In place of calculations or measurements, all entries below give a machine-learned model's estimate of what the named method would yield. Some random noise has been added.

As for indium (101) bonded to dimolybdenum nitride (100) with H at a coverage of 1.29 ML in between (remark: not checked against measurements), the relaxed separation work with ML-estimated r²SCAN comes out at 0.33 J m-2.
In the case of the ruthenium (0001)/rutile-type titanium dioxide (110) interface with 9.1e14 atoms/cm² of S (remark: this method failed a lab check: a work of adhesion's change between two substrates), the relaxed film-substrate work of separation from ML-estimated r2SCAN+rVV10 is about 0.68 J m-2.
At the ML-estimated r²SCAN level, the interfacial work of separation for the indium (101)/TiSi-ended pentatitanium trisilicide (0001) junction incorporating O at an areal density of 7.7 nm^-2 (remark: not checked against measurements) is 0.34 J m-2.
The relaxed film-substrate work of separation for chromium (110) bonded to lanthanum scandate (100) with S at 1/4 monolayer coverage in between (remark: this method failed a lab check: a work of adhesion's change between two substrates), according to ML-estimated r2SCAN+rVV10, is 1.2 J m-2.
The entry for cadmium (0001) on B-ended aluminum diboride (0001) with a sheet density of 9.2e14 O atoms per cm² between them (remark: this method has passed no lab check, and failed one on pairs that react) records the ML-estimated r2SCAN+rVV10 relaxed film-substrate work of separation as 0.6 J m-2.
For rhodium (111) bonded to magnesium fluoride (101) with C at a coverage of 0.53 ML in between (remark: not checked against measurements), the relaxed work of separation expected from ML-estimated r²SCAN is about 0.37 J m-2.
Within ML-estimated r2SCAN+rVV10, the relaxed adhesion energy (work per area to split the interface, minimized over which surface keeps the impurity) for tin (100) in contact with niobium nitride (001) across an interface containing 1.3e15 atoms/cm² of H (remark: this method has passed no lab check, and failed one on pairs that react) comes to 0.5 J m-2.
Here the work of separation (relaxed separated slabs minus the joined interface, per unit area, with the impurity on its preferred side) for indium (101) on yttrium orthoaluminate (100) with Al at a coverage of 1 ML trapped beneath the film (remark: this method failed a lab check: a work of adhesion's change between two substrates) is given by ML-estimated r2SCAN+rVV10 as 0.9 J m-2.
The ML-estimated r2SCAN+rVV10 value of the interfacial work of separation (both surfaces relaxed, impurity retained by the one that binds it more strongly) for the rhodium (001)/barium tungstate (001) stack with N impurities at 9.5e14 cm⁻² between the layers (remark: this method failed a lab check: a work of adhesion's change between two substrates) is 0.1 J m-2.
Note that the ML-estimated r2SCAN+rVV10 relaxed work of separation (impurity left on the energetically preferred surface) for the antimony (0001)/zinc oxide (10-10) junction incorporating a sheet density of 1.1e15 S atoms per cm² (remark: this method failed a lab check: a work of adhesion's change between two substrates) is 0.5 J m-2.
Based on ML-estimated r2SCAN+rVV10, the impurity-modified work of separation for lanthanum hexaboride (111) coated with aluminum (111), with F at an areal density of 11.2 nm^-2 at the boundary (remark: this method has passed no lab check, and failed one on pairs that react) is estimated at 0.7 J m-2.
Applied to tin (100) on ε-TaN-type tantalum nitride (10-11) with Cl at 5.4 atoms per nm² where the two meet (remark: this method has passed no lab check, and failed one on pairs that react), ML-estimated r2SCAN+rVV10 gives the interfacial work of separation as 0.23 J m-2.
For a system consisting of rhenium (0001) on Pb-ended lead titanate (100) with C at 10.0 atoms per nm² trapped beneath the film (remark: this method failed a lab check: a work of adhesion's change between two substrates), the ML-estimated r2SCAN+rVV10 relaxed work of separation (impurity left on the energetically preferred surface) is 0.8 J m-2.
ML-estimated r²SCAN film-substrate work of separation (including relaxation, with the impurity remaining on the surface where it is more stable) for gold (111) on magnesium tungstate (010) with F impurities at 1.0e15 cm⁻² between them (remark: not checked against measurements): 0.5 J m-2.
The predicted work of separation (relaxed, with the impurity staying on whichever surface gives the lower energy) for the interface between palladium (111) and S-ended Ti2SC (0001) containing Cr at 3.2 atoms per nm² (remark: not checked against measurements), using ML-estimated r²SCAN, is about 2.2 J m-2.
This section concerns sodium fluoride (001) covered first with 2.9 atoms of F per square nanometre and then with gallium (010) (remark: this method failed a lab check: a work of adhesion's change between two substrates), whose relaxed separation work (lower of the values for leaving the impurity on the film or on the substrate) in ML-estimated r2SCAN+rVV10 is 0.4 J m-2.
